MnZnSbAs (P2₁2₁2₁) by ML-hybrid DFT (HSE06) → predicted E_gap 0.83 eV
YAl9Ge3Sb8N6 (P21) by ML-hybrid DFT (HSE06) → predicted E_gap 0.92 eV
Ga₁₂O₁₇F (Cm) by ML-hybrid DFT (HSE06) → predicted E_gap 0.41 eV
Ni₁₃Rh₃WO₂₀ (Cmmm) by ML-GW (G0W0 from HSE06) → predicted E_gap 1.86 eV
PbInNpBr₆ (P3̄1c) by ML-hybrid DFT (HSE06) → predicted E_gap 3.17 eV
LaLuSiO₅ (P6₃mc) by ML-hybrid DFT (HSE06) → predicted E_gap 5.61 eV
La₂O₃ (Ia3̄) by ML-GW (G0W0 from r2SCAN) → predicted E_gap 5.40 eV
Na₂CdF₄ (Pbam) by ML-hybrid DFT (HSE06) → predicted E_gap 6.13 eV
YCr3Fe21Ru (P4mm) by ML-hybrid DFT (HSE06) → predicted E_gap 0.00 eV
Cu2MgTe3 (P21/m) by ML-hybrid DFT (HSE06) → predicted E_gap 0.00 eV
RbBiGeO₄ (P2₁/m) by ML-hybrid DFT (HSE06) → predicted E_gap 4.58 eV
BaAg₂GeTe₃Se (Cm) by ML-hybrid DFT (HSE06) → predicted E_gap 0.50 eV